Estimates for ideal, clean interfaces

When Pm-3m BaMoO3(100) on Cmcm CrB(010) is calculated with ML-predicted r2SCAN+rVV10, the work of separation W_sep is 5.6 J/m^2. When Au(100) deposited on PtCoO2(01-12) is calculated with ML-predicted r2SCAN+rVV10, the work of separation W_sep is 1.8 J/m^2. We ran ML-predicted r2SCAN+rVV10 on PdF4(010) deposited on Cs2GeF6(111) and found that its work of separation W_sep is 0.3 J/m^2. We ran ML-predicted r2SCAN+rVV10 on AgMg(110) deposited on TaN-terminated TaN(11−21) (ε-TaN structure) (remark: this method has passed no lab check, and failed one on pairs that react) and found that its work of separation W_sep is 2.2 J/m^2.